Approximate values from a learned model (not first-principles results):

We ran ML-r2SCAN with HSE06's shift on glassy Sb₅₈S₃₁As₁₁ (remark: a learned potential made the glass; this method failed a lab check) and found that its estimated Tauc gap is 0.45 eV.

We ran ML-r2SCAN with HSE06's shift on amorphous Ge7Se85Sn8 (remark: a learned potential made the glass; this method failed a lab check) and found that its estimated Tauc gap is 1.40 eV.

When glassy Hf₀.₇₅Si₀.₁₅Sr₀.₁O₀.₈₂N₀.₇₂ is calculated with ML-r2SCAN with HSE06's shift (remark: a learned potential made the glass; this method failed a lab check), the estimated Tauc gap is 3.48 eV.

When amorphous Si17S68Se15 is calculated with ML-r2SCAN with HSE06's shift (remark: a learned potential made the glass; this method failed a lab check), the estimated Tauc gap is 2.26 eV.

We ran ML-r2SCAN with HSE06's shift on glassy Nb₂O₅-HfO₂-La₂O₃ (molar ratio 28.5:54:17.5) (remark: a learned potential made the glass; this method failed a lab check) and found that its estimated Tauc gap is 4.49 eV.

When glassy P₆₄Se₂₃As₁₃ is calculated with ML-r2SCAN with HSE06's shift (remark: a learned potential made the glass; this method failed a lab check), the estimated Tauc gap is 1.36 eV.

We ran ML-r2SCAN with HSE06's shift on glassy Si₀.₆₆B₀.₃₄O₁.₄₇N₀.₂₄ (remark: a learned potential made the glass; this method failed a lab check) and found that its estimated Tauc gap is 6.07 eV.

When glassy HfO₂-Al₂O₃-ZrO₂ (molar ratio 77.6:17.6:4.7) is calculated with ML-r2SCAN with HSE06's shift (remark: a learned potential made the glass; this method failed a lab check), the estimated Tauc gap is 5.55 eV.

When amorphous Zr55La45 oxide is calculated with ML-r2SCAN with HSE06's shift (remark: a learned potential made the glass; this method failed a lab check), the estimated Tauc gap is 5.21 eV.

When glassy Bi₂O₃-Ta₂O₅-La₂O₃ (molar ratio 46:44:10) is calculated with ML-r2SCAN with HSE06's shift (remark: a learned potential made the glass; this method failed a lab check), the estimated Tauc gap is 3.95 eV.

We ran ML-r2SCAN with HSE06's shift on amorphous Ni61Al39 oxide (remark: a learned potential made the glass; this method failed a lab check) and found that its estimated Tauc gap is 4.21 eV.

When glassy Al₂O₃-Bi₂O₃ (molar ratio 78:22) is calculated with ML-r2SCAN with HSE06's shift (remark: a learned potential made the glass; this method failed a lab check), the estimated Tauc gap is 4.20 eV.

When glassy TiO₂-La₂O₃-B₂O₃ (molar ratio 80.2:10.2:9.6) is calculated with ML-r2SCAN with HSE06's shift (remark: a learned potential made the glass; this method failed a lab check), the estimated Tauc gap is 4.17 eV.

When glassy Nb₂O₅-TiO₂-ZnO (molar ratio 38.9:51.4:9.7) is calculated with ML-r2SCAN with HSE06's shift (remark: a learned potential made the glass; this method failed a lab check), the estimated Tauc gap is 4.10 eV.

When amorphous Si64La36 oxide is calculated with ML-r2SCAN with HSE06's shift (remark: a learned potential made the glass; this method failed a lab check), the estimated Tauc gap is 6.49 eV.

We ran ML-r2SCAN with HSE06's shift on amorphous Ga16In20Se55Te9 (remark: a learned potential made the glass; this method failed a lab check) and found that its estimated Tauc gap is 1.28 eV.

We ran ML-r2SCAN with HSE06's shift on amorphous Ga92Zr8 oxynitride with 48% N (remark: a learned potential made the glass; this method failed a lab check) and found that its estimated Tauc gap is 2.84 eV.

We ran ML-r2SCAN with HSE06's shift on glassy Te₆₀Se₃₅Ge₅ (remark: a learned potential made the glass; this method failed a lab check) and found that its estimated Tauc gap is 0.66 eV.

We ran ML-r2SCAN with HSE06's shift on amorphous Sb34As17Te49 (remark: a learned potential made the glass; this method failed a lab check) and found that its estimated Tauc gap is 0.60 eV.

When glassy HfO₂-TiO₂-SiO₂ (molar ratio 56:25:19) is calculated with ML-r2SCAN with HSE06's shift (remark: a learned potential made the glass; this method failed a lab check), the estimated Tauc gap is 4.37 eV.

When glassy S₆₈Ge₂₄Te₈ is calculated with ML-r2SCAN with HSE06's shift (remark: a learned potential made the glass; this method failed a lab check), the estimated Tauc gap is 1.98 eV.

We ran ML-r2SCAN with HSE06's shift on amorphous Ge15Te57P28 (remark: a learned potential made the glass; this method failed a lab check) and found that its estimated Tauc gap is 0.57 eV.

When glassy Te₅₂Si₃₀As₁₈ is calculated with ML-r2SCAN with HSE06's shift (remark: a learned potential made the glass; this method failed a lab check), the estimated Tauc gap is 1.07 eV.

When glassy Se₇₇In₁₉Hf₄ is calculated with ML-r2SCAN with HSE06's shift (remark: a learned potential made the glass; this method failed a lab check), the estimated Tauc gap is 1.35 eV.

When amorphous Si52Ir28Zr20 oxynitride with 50% N is calculated with ML-r2SCAN with HSE06's shift (remark: a learned potential made the glass; this method failed a lab check), the estimated Tauc gap is 3.39 eV.

We ran ML-r2SCAN with HSE06's shift on glassy Se₆₀P₂₄Ag₁₁Ge₅ (remark: a learned potential made the glass; this method failed a lab check) and found that its estimated Tauc gap is 1.25 eV.

We ran ML-r2SCAN with HSE06's shift on amorphous Ta36Zr36Si16Hf12 oxide (remark: a learned potential made the glass; this method failed a lab check) and found that its estimated Tauc gap is 4.96 eV.

We ran ML-r2SCAN with HSE06's shift on amorphous Si23P8.1B4.2O48.5N16.2 (remark: a learned potential made the glass; this method failed a lab check) and found that its estimated Tauc gap is 5.71 eV.

When glassy Ge₄₀Te₃₆In₂₄ is calculated with ML-r2SCAN with HSE06's shift (remark: a learned potential made the glass; this method failed a lab check), the estimated Tauc gap is 0.27 eV.

We ran ML-r2SCAN with HSE06's shift on glassy SiO₂-B₂O₃-La₂O₃ (molar ratio 63:19.9:17.1) (remark: a learned potential made the glass; this method failed a lab check) and found that its estimated Tauc gap is 6.58 eV.

When amorphous Ti50In17Se33 is calculated with ML-r2SCAN with HSE06's shift (remark: a learned potential made the glass; this method failed a lab check), the estimated Tauc gap is 2.21 eV.

We ran ML-r2SCAN with HSE06's shift on glassy HfO₂-Al₂O₃-Nb₂O₅ (molar ratio 75:19.4:5.6) (remark: a learned potential made the glass; this method failed a lab check) and found that its estimated Tauc gap is 4.51 eV.